Estimated by a model fitted to DFT

Compound	Symmetry	System	Method	Remark	Result
HfZrO4	Pc	first-neighbour pair formed by the N_O substitutional defect and F at an interstitial site, an ordered alloy	ML-predicted HSE06	shallow levels aren't counted	0/-2 ionization level above the VBM 2.4 eV
monoclinic ZrO2	-	Se substituting for O beside an Al atom occupying a Zr site	estimated HSE06	shallow levels aren't counted	transition level above valence band (+5/+3) 0.64 eV
cuprite Cu2O	-	In in place of one Cu atom next to P substituting for Cu	surrogate HSE06	-	pair binding energy for a Fermi level at the conduction band's bottom 0.33 eV
2H-WS2	P63/mmc	complex of a Sb_W substitution and a Cl interstitial	estimated HSE06	-	binding energy (positive if they attract) (Sb_W(-1) + Cl_i(+1) → Sb_W–Cl_i(0)) 0.72 eV